formula	space group	case	theory	remark	transition level above valence band (+1/0) [eV]
BiIr2Ti2As	Pm, No. 6	Se(As) defect	ML-HSE06	further charges may be stable	1.20
Al4Ba3O9	P-1, No. 2	N(O) defect	ML-DD-RSH-CAM	further charges may be stable	2.39
SnO2	Pbcn	F on O's site	ML-r²SCAN with HSE06 band edges	further charges may be stable	3.09
KCdN3O6	R3, No. 146	Cd(i) defect	ML-HSE06	further charges may be stable	2.71
Au2SrO4	I41/a, No. 88	Y(Sr) defect	ML-r²SCAN with HSE06 band edges	further charges may be stable	2.68
Ag3BO3	R-3c, No. 167	F(O) defect	ML-r²SCAN with HSE06 band edges	further charges may be stable	1.95
Bi2MgCaAs2O2	Cc, No. 9	V(Bi) defect	ML-r²SCAN with HSE06 band edges	further charges may be stable	0.26
BeMgSi2P4	I-4, No. 82	V(P) defect	ML-HSE06	further charges may be stable	1.04
AgZnPS4	Pna21	Ag vacancy	ML-r²SCAN with HSE06 band edges	further charges may be stable	0.18
Ti4FeZn3O12	R3, No. 146	V(Ti) defect	ML-DD-RSH-CAM	further charges may be stable	1.09
InMg2AgS4	I-42m, No. 121	Mg(Ag) defect	ML-r²SCAN+rVV10 with HSE06 band edges	further charges may be stable	2.74
InB3O6	C2, No. 5	O(i) defect	ML-r²SCAN with HSE06 band edges	further charges may be stable	1.06